Compound  Space group  Theory  Result
MgPd₅Sc₄  P4/mmm  ML-DFT (r2SCAN)  daylight through a 10 nm film 54.6 %
Cs₂F₆FeLi  P3̄m1  ML-r2SCAN shifted to the HSE06 gap  efficiency of an ideal solar cell 0.5 μm thick by direct absorption 0.0 %
Ba₂O₆VY  Fm3̄m  ML-r2SCAN+U and HSE06  strongest infrared line's intensity 7306 km/mol
F₁₀MgPtSr₂  Immm  ML-DFT (r2SCAN)  vibrational free energy (200 K) 35.2 meV/atom
CV₃W  Cmcm  ML-DFT (r2SCAN)  vibrational free energy (298 K) 28 meV/atom
Au₃₁Mn₉  P4/m  ML-DFT (r2SCAN)  colour CIELAB (L*) 80.3
C₄NbTi₃  Cmmm  ML-DFT (r2SCAN)  mean phonon frequency 432 cm-1
Ni₂Pt₁₂TaV  P2/c  ML-DFT (r2SCAN)  states at Fermi level 0.91 per eV per atom
CaGePt₂Sb  P2₁/m  ML-DFT (r2SCAN)  least unscreened plasma energy over polarisations 3.39 eV
IrMn₃  P6₃/mmc  ML-DFT (r2SCAN)  permittivity at 633 nm (ε1) 4.4
Br₃I  Pnma  ML-r2SCAN+rVV10  distance to the next valence band 0.002 eV
H₂NO₅Sc  P2₁  ML-r2SCAN+rVV10 and HSE06  ionic permittivity 4.03